Os(0001) on Li2O(111) (antifluorite structure); ML-r2SCAN+rVV10 with HSE06 band edges; n-type SBH: 5.40 eV
CoAl(110) in contact with monoclinic tungsten trioxide-type WO3(010); ML-r2SCAN+rVV10 with HSE06 band edges; n-type SBH: -0.10 eV
Pd(001) in contact with M′-fergusonite-type YTaO4(−111); ML-r2SCAN+rVV10 with HSE06 band edges; n-type SBH: 2.40 eV
Cu(111) in contact with rhombohedral trifluoride-type AlF3(11−20); ML-r2SCAN+rVV10 with HSE06 band edges; n-type SBH: 1.78 eV
Ag(001) in contact with orthorhombic perovskite-type NaTaO3(120); ML-r2SCAN+rVV10 with HSE06 band edges; n-type SBH: 0.04 eV
Mo(110) on SrMoO4(112) (scheelite structure); ML-r2SCAN+rVV10 with HSE06 band edges; n-type SBH: 0.79 eV
Os(0001) in contact with fluorite-type CeO2(110); ML-r2SCAN+rVV10 with HSE06 band edges; n-type SBH: 0.83 eV
Fe(110) in contact with sinoite-type Si2N2O(010); ML-r2SCAN+rVV10 with HSE06 band edges; n-type SBH: 3.90 eV
Cu(111) in contact with andalusite-type Al2SiO5(101); ML-r2SCAN+rVV10 with HSE06 band edges; n-type SBH: 2.87 eV
Au(111) on YTaO4(−111) (M′-fergusonite structure); ML-r2SCAN+rVV10 with HSE06 band edges; n-type SBH: 2.45 eV
Cu(111) in contact with β-YF3-type YF3(010); ML-r2SCAN+rVV10 with HSE06 band edges; n-type SBH: 3.97 eV
TiN(001) on MgWO4(010) (wolframite structure); ML-r2SCAN+rVV10 with HSE06 band edges; n-type SBH: 0.25 eV
W(110) on Sn-ended SrSnO3(010) (orthorhombic perovskite structure); ML-r2SCAN+rVV10 with HSE06 band edges; n-type SBH: 0.32 eV
Pt(001) in contact with rock salt-type NaCl(110); ML-r2SCAN+rVV10 with HSE06 band edges; n-type SBH: 3.14 eV
Cu(111) in contact with La-ended X1 oxyorthosilicate-type La2SiO5(010); ML-r2SCAN+rVV10 with HSE06 band edges; n-type SBH: 2.51 eV
Pd(001) on ScN(001) (rock salt structure); ML-r2SCAN+rVV10 with HSE06 band edges; n-type SBH: 0.22 eV
Sn(100) in contact with rock salt-type CaO(110); ML-r2SCAN+rVV10 with HSE06 band edges; n-type SBH: 1.79 eV
Ru(0001) in contact with C(110) (diamond type); ML-r2SCAN+rVV10 with HSE06 band edges; n-type SBH: 4.21 eV
Sn(100) on AlF3(11−20) (rhombohedral trifluoride structure); ML-r2SCAN+rVV10 with HSE06 band edges; n-type SBH: 1.35 eV
Os(0001) on YF3(111) (β-YF3 structure); ML-r2SCAN+rVV10 with HSE06 band edges; n-type SBH: 4.38 eV
CuPd(110) on Al2O3(11−20) (corundum structure); ML-r2SCAN+rVV10 with HSE06 band edges; n-type SBH: 3.63 eV
Al3Sc(111) in contact with HfO2(111) (baddeleyite type); ML-r2SCAN+rVV10 with HSE06 band edges; n-type SBH: 1.39 eV
Hf(0001) in contact with rhombohedral perovskite-type LaAlO3(10−14); ML-r2SCAN+rVV10 with HSE06 band edges; n-type SBH: 0.92 eV
Na(110) in contact with ZrO2(111) (baddeleyite type); ML-r2SCAN+rVV10 with HSE06 band edges; n-type SBH: 0.44 eV